ML-r2SCAN predicts that Zr₉Fe₂Ru₈ [P2₁/m] has a reflectivity at 650 nm of 54.5 %. ML-r²SCAN+U predicts that Cs₃Ti₁₄Mn₇B₇O₄₇ [Cmcm] (temp. 300 K) has a median mean free path (MFP) of heat-conducting phonons of 26.5 nm. ML-r²SCAN+rVV10 gives B₆H₁₇AsN₂O₅ [P-1] an energy separation between the two lowest conduction bands of 0.12 eV. ML-r2SCAN gives VRuRh [P6₃/mmc] an elastic stiffness constant C44 of 89.8 GPa. ML-HSE06 predicts that a (10-17)-oriented surface of ZnHfN₂ [R-3m] (from the bulk band edges) has an electron affinity (EA) of 2.13 eV. ML-r2SCAN predicts that Mo₃Fe [Pm-3n] has a phonon free energy Fph(600 K) of -130 meV/atom. ML-r2SCAN gives ZrFeB [Pnma] a reflectivity at 650 nm of 54.5 %. ML-r2SCAN gives TiVCP [P-3m1] an imaginary part of the dielectric constant due to interband transitions at 1.5 eV of 28.2. ML-r2SCAN gives CaHf₁₁N₆ [C2] an E of 245 GPa. ML-r2SCAN predicts that Heusler Co₂ZrAl has a reflectivity at 550 nm of 46.6 %. ML-r2SCAN gives Hf₂ThTa₇AlN₁₁ [P31m] a reflectivity at 633 nm of 55.4 %. ML-r2SCAN gives Ca(TaF₆)₂ [P-4m2] a r2SCAN Eg w/o SOC of 6.69 eV.